Machine-learning estimates, not calculations

When a pair made of a Sc-on-La substitution and the Al vacancy in rhombohedral lanthanum aluminate [R3̄c] is calculated with surrogate HSE06 (remark: shallow levels aren't counted), the (+/2+) defect level above the top of the valence band is 0.51 eV.
When a pair made of a La-on-Cu substitution and Be at an interstitial site in cuprite (cuprous oxide) is calculated with ML-estimated HSE06 (remark: shallow levels aren't counted), the (2+/3+) defect level above the top of the valence band is 0.12 eV.
We ran ML-HSE06 on F on As's site next to interstitial vanadium (V, which isn't a vacancy) in zinc-blende GaAs [F-43m] (remark: shallow levels aren't counted) and found that its (0/+) defect level above the top of the valence band is 0.76 eV.
We ran ML-predicted HSE06 on a pair made of an Y-on-Zr substitution and Be at an interstitial site in HZO [Pc] (modeled as an ordered alloy) (remark: shallow levels aren't counted) and found that its (-/+) defect level above the top of the valence band is 4.52 eV.
When a pair made of an Ag-on-Ga substitution and a Zn-on-Ga substitution in zincblende gallium antimonide [F4̄3m] is calculated with ML-estimated HSE06 (remark: shallow levels aren't counted), the (-/0) defect level above the top of the valence band is 0.1 eV.
We ran surrogate HSE06 on a pair made of a Br-on-O substitution and a Mg-on-Si substitution in alpha-quartz silica (remark: shallow levels aren't counted) and found that its (0/+) defect level above the top of the valence band is 2.4 eV.
We ran surrogate HSE06 on In on Ga's site next to interstitial O in wurtzite GaN [P63mc] (remark: shallow levels aren't counted) and found that its (2-/0) defect level above the top of the valence band is 2.48 eV.
We ran estimated HSE06 on a pair made of a F-on-O substitution and Na at an interstitial site in beta-gallium oxide [C2/m] (remark: shallow levels aren't counted) and found that its (0/2+) defect level above the top of the valence band is 4.16 eV.